Machine-learning estimates, not calculations

θ-Al2O3, Ag on Al moving with a neighbouring V_Al, q = -5 | surrogate HSE06 | diffusion barrier 2.31 eV
hexagonal GaN, chlorine incorporated on the nitrogen sublattice paired with a vanadium interstitial | ML-predicted HSE06 | binding energy (positive if they attract) (between neutral defects) 0.66 eV
monoclinic HfO2 (space group P21/c), Al on the Hf sublattice with Be substituting for Hf as its nearest neighbour | ML-estimated HSE06 (remark: shallow levels aren't counted) | transition level for -1/-3 relative to the VBM 1.99 eV
monoclinic Ga2O3, Sn_Ga-C_i complex | estimated HSE06 | charge-neutral pair binding energy 0.07 eV
SiGe, ordered as zinc blende (the real alloy is random), Au on Ge's site next to Zn on Si's site | surrogate HSE06 | stabilization energy of the pair in Au_Ge(0) + Zn_Si(0) → Au_Ge–Zn_Si(0) 1.12 eV
A-type La2O3, nearest-neighbor pair of a Cl atom at an interstitial site and F replacing an O atom | estimated HSE06 | stabilization energy of the pair in F_O(+1) + Cl_i(+1) → F_O–Cl_i(+2) 0.02 eV
monoclinic ZrO2, one F atom in place of a host O atom directly beside Ni at an interstitial site | ML-HSE06 | fixed-charge binding energy (q = +1) 0.19 eV
Hf0.5Zr0.5O2 in hafnia's polar orthorhombic form, with Hf and Zr in alternate (001) planes, As_Hf-As_Hf pair | estimated HSE06 | binding energy (Fermi level at the conduction band's bottom) -0.44 eV